Surrogate-model predictions

formula & symmetry & system & method & remark & result \\
\hline
wurtzite AlN & - & Sc on Al's site next to Zr on Al's site & ML-HSE06 & shallow levels aren't counted & thermodynamic charge transition level (+1/0) from the valence band 4.26 eV \\
sphalerite ZnTe & - & nearest-neighbor pair of substitutional lutetium on the zinc sublattice and gallium replacing a zinc atom & ML-estimated HSE06 & - & energy released by the reaction Ga_Zn(+1) + Lu_Zn(+1) → Ga_Zn–Lu_Zn(+2) -0.16 eV \\
ceria (CeO2) & - & P on the Ce sublattice immediately neighbouring substitutional Nb on the Ce site & surrogate HSE06 & shallow levels aren't counted & ε(+2/0) referenced to the valence band edge 2.95 eV \\
C-type Y2O3 & - & Cu at a site normally held by Y with Cl on the O sublattice as its nearest neighbour & estimated HSE06 & - & fixed-charge binding energy for Cl_O(0) + Cu_Y(-2) → Cl_O–Cu_Y(-2) 1.59 eV \\
anatase TiO2 & - & Zn substituting for Ti beside Hf on the Ti site & ML-predicted HSE06 & - & complex binding energy for total charge 0 0.1 eV \\
periclase (MgO) & - & F interstitial beside Zn substituting for Mg & estimated HSE06 & shallow levels aren't counted & depth of the 0/-1 level below the CBM 5 eV \\
AlAs & - & La interstitial carrying total charge +3, zinc-blende & surrogate r2SCAN & - & hopping barrier for long-range diffusion 1.75 eV \\
BAs & F-43m & interstitial platinum diffusion, zinc-blende, charge +2 & surrogate r2SCAN & - & migration barrier 1.81 eV \\
2H-WS2 & - & P_S substitutional defect with one N atom in place of a host S atom as its nearest neighbour & surrogate HSE06 & shallow levels aren't counted & 0/-1 level, VBM-referenced 0.46 eV \\
HfO2 & Pca21 & complex of scandium in place of one hafnium atom and silicon substituting for oxygen & ML-HSE06 & - & binding energy when E_F lies at the conduction band's bottom -0.3 eV \\
silicon & - & Si at an interstitial site with an interstitial K atom as its nearest neighbour & surrogate HSE06 & shallow levels aren't counted & +3/+1 level, VBM-referenced 0.17 eV \\
SnO2 & - & Cr_int^+2, rutile & ML-HSE06 & - & energy barrier for diffusion (excluding formation) 0.75 eV \\
zinc-blende ZnSe & - & B-on-Zn substitution next to Na substituting for Zn & ML-estimated HSE06 & - & charge-conserving binding energy for B_Zn(+1) + Na_Zn(-1) → B_Zn–Na_Zn(0) 0.66 eV \\
wurtzite ZnO & - & complex of Be at a Zn site and Mg on the Zn site & ML-HSE06 & shallow levels aren't counted & ε(+1/0) referenced to the valence band edge 0.13 eV \\
α-SnO & - & nearest-neighbour configuration of P substituting for Sn and the V_O defect & ML-estimated HSE06 & shallow levels aren't counted & energy of the +1/-1 transition above the valence band top 0.57 eV \\
zircon (ZrSiO4) & - & As occupying one O site and interstitial Li side by side & ML-HSE06 & - & binding energy for all-neutral constituents 3.99 eV \\
ZrO2 & P42/nmc & interstitial manganese diffusion, tetragonal, charge +2 & ML-HSE06 & - & energy barrier for diffusion (excluding formation) 2.15 eV \\
beta-Ga2O3 & C2/m & complex of Al at a Ga site and I replacing an O atom & estimated HSE06 & - & binding energy (positive if they attract) (Al_Ga(0) + I_O(+3) + h⁺ → Al_Ga–I_O(+4)) 0.04 eV \\
fluorite CaF2 & - & N interstitial and a single Sc atom replacing Ca on neighbouring sites & surrogate HSE06 & shallow levels aren't counted & E(0/-1) − E_VBM 8.66 eV \\
BN & F-43m & Ge on B's site next to interstitial Na & surrogate HSE06 & - & pair binding energy for a Fermi level at mid-gap -0.65 eV \\
diamond-cubic Ge & Fd-3m & S-on-Ge substitution as a nearest neighbour of N at an interstitial site & estimated HSE06 & shallow levels aren't counted & thermodynamic charge transition level (+1/0) from the valence band 0.54 eV \\
zinc-blende GaAs & - & S in interstitial configuration in charge state +2 & ML-estimated r2SCAN & - & energy barrier for diffusion (excluding formation) 1.25 eV \\
HfSiO4 & I41/amd & Sc_Hf-Sc_Hf pair & estimated HSE06 & shallow levels aren't counted & +1/0 thermodynamic level (from VBM) 0.19 eV \\
zinc-blende InP & - & 1NN complex of one B atom in place of a host In atom with a single Zn atom replacing In & surrogate HSE06 & - & binding energy for all-neutral constituents -0.05 eV \\